Estimates for ideal, clean interfaces

[ML-r²SCAN+rVV10] NbRu (101) with a ScSb (100) overlayer: work of separation = 2.52 J/m²
[ML-r²SCAN+rVV10] GaGeTe (0001) with a Hf (10-10) overlayer (remark: this method failed a lab check: work of separation): work of separation = 1.57 J/m²
[ML-r²SCAN+rVV10] Nb3Au (110) with an YPt2 (100) overlayer: work of separation = 3.85 J/m²
[ML-r²SCAN+rVV10] Ge3N4 (10-10) with a tetragonal GeO2 (110) overlayer: work of separation = 1.16 J/m²
[ML-r²SCAN+rVV10] Pnma SnSe(100) on C2/m Ga4GeO8(001): work of separation = 0.52 J/m²
[ML-r²SCAN+rVV10] MgWO4 (010) (wolframite type) covered by Re (0001) (remark: this method failed a lab check: a work of adhesion's change between two substrates): work of separation = 1.1 J/m²
[ML-r²SCAN+rVV10] Ba2ZnN2 (001) with a Pt2Si (112) overlayer (remark: this method failed a lab check: work of separation): work of separation = 1.34 J/m²
[ML-r²SCAN+rVV10] YIr2 (110) with a PtIn2 (110) overlayer: work of separation = 2.95 J/m²